Machine-learning estimates, not calculations

AlInP2(100) [P-4m2] [zincblende (110)]/Al2O3(100) [C2/m] was studied in ML-estimated r²SCAN+rVV10, where its work of separation per unit area equals 0.44 J/m².
Within ML-estimated r²SCAN+rVV10, Pt2Te3(0001) [R-3m]/AuSn(10-11) [P63/mmc] is found to have a work of separation per unit area of 0.7 J/m².
Within ML-estimated r²SCAN+rVV10, KLaTe2(0001) [R-3m]/Mg2Sn(111) [Fm-3m] is found to have a work of separation per unit area of 0.54 J/m².
Within ML-estimated r²SCAN+rVV10, Cmc21 MoP2(010) on P63/mmc Ru(0001) is found to have a work of separation per unit area of 3.27 J/m².
Within ML-estimated r²SCAN+rVV10, Ni3Ge(111) [Pm-3m]/NbGe2(0001) [P6222] is found to have a work of separation per unit area of 4.06 J/m².
Within ML-estimated r²SCAN+rVV10, V3S(110) [I-42m]/ZrMo2(111) [Fd-3m] is found to have a work of separation per unit area of 4.1 J/m².
Within ML-estimated r²SCAN+rVV10, SrTiO3(110) [Pm-3m]/CdSe(11-20) [P63mc] is found to have a work of separation per unit area of 0.35 J/m².
the La(111)–Al-terminated Nb2AlC(0001) interface was studied in ML-estimated r²SCAN+rVV10 (remark: this method has passed no lab check, and failed one on pairs that react), where its interface separation energy equals 2.47 J/m².
Within ML-estimated r²SCAN+rVV10, Fm-3m HfN(100) on F-43m CdTe(100) (remark: this method failed a lab check: work of separation) is found to have a work of separation per unit area of 1.05 J/m².
Co2MnGa(111) [Fm-3m]/Cr(111) [Im-3m] was studied in ML-estimated r²SCAN+rVV10, where its work of separation per unit area equals 5.47 J/m².
Within ML-estimated r²SCAN+rVV10, Rh(111) [Fm-3m]/Ti5Si4(001) [P41212] is found to have a work of separation per unit area of 4.91 J/m².
Within ML-estimated r²SCAN+rVV10, Zr(0001) on PtSi(210) (MnP structure) (remark: this method has passed no lab check, and failed one on pairs that react) is found to have an interface separation energy of 3.73 J/m².
Pd(111) [Fm-3m]/KBiS2(11-20) [R-3m] was studied in ML-estimated r²SCAN+rVV10 (remark: this method failed a lab check: work of separation), where its work of separation per unit area equals 1.48 J/m².
Within ML-estimated r²SCAN+rVV10, Ru4Si3(001) [Pnma]/Cu3Al(001) [Pmmn] is found to have a work of separation per unit area of 4.07 J/m².
the Al(111)–Ta2O5(111) interface was studied in ML-estimated r²SCAN+rVV10 (remark: this method failed a lab check: a work of adhesion's change between two substrates), where its interface separation energy equals 1.03 J/m².
Within ML-estimated r²SCAN+rVV10, NbGe2(10-10) [P6222]/PbTiO3(100) [P4mm] (remark: this method failed a lab check: work of separation) is found to have a work of separation per unit area of 1.84 J/m².